Estimated by a model fitted to DFT

## Pd (111)–Nb-terminated NbB2 (0001) (aluminium diboride structure) interface
ML-r2SCAN+rVV10 results
remark: this method has passed no lab check, and failed one on pairs that react
work of separation W_sep: 5.56 J/m^2

## tetragonal MoO2 (100) deposited on Zr9S2 (101)
ML-r2SCAN+rVV10 results
work of separation W_sep: 3.37 J/m^2

## NiSi (011) deposited on Sr4P2O (110)
ML-r2SCAN+rVV10 results
remark: this method failed a lab check: work of separation
work of separation W_sep: 1.18 J/m^2

## HfRu (111) deposited on SnSe2 (0001)
ML-r2SCAN+rVV10 results
remark: this method failed a lab check: work of separation
work of separation W_sep: 2.94 J/m^2

## CoSn (0001) deposited on HfPdSn (110)
ML-r2SCAN+rVV10 results
remark: this method failed a lab check: work of separation
work of separation W_sep: 3.39 J/m^2

## Rh (111) deposited on BaSi2O5 (100)
ML-r2SCAN+rVV10 results
remark: this method failed a lab check: work of separation
work of separation W_sep: 0.42 J/m^2

## I41/amd ThCl4(100) on I-42m Cu2CdSnTe4(101)
ML-r2SCAN+rVV10 results
work of separation W_sep: 0.22 J/m^2

## PdGa (110) deposited on ZnAl2S4 (110)
ML-r2SCAN+rVV10 results
remark: this method failed a lab check: work of separation
work of separation W_sep: 1.08 J/m^2

## YbIn (110) deposited on InGa3N4 (010) [wurtzite (11-20)]
ML-r2SCAN+rVV10 results
remark: this method failed a lab check: work of separation
work of separation W_sep: 1.95 J/m^2

## CuPd (110)–Ta2Si (112) (CuAl2 structure) interface
ML-r2SCAN+rVV10 results
remark: this method has passed no lab check, and failed one on pairs that react
work of separation W_sep: 4.01 J/m^2

## Mo3Si (111) deposited on Tm (0001)
ML-r2SCAN+rVV10 results
work of separation W_sep: 3.87 J/m^2

## Cd (0001)–VSi2 (11−21) (C40 structure) interface
ML-r2SCAN+rVV10 results
remark: this method has passed no lab check, and failed one on pairs that react
work of separation W_sep: 1.36 J/m^2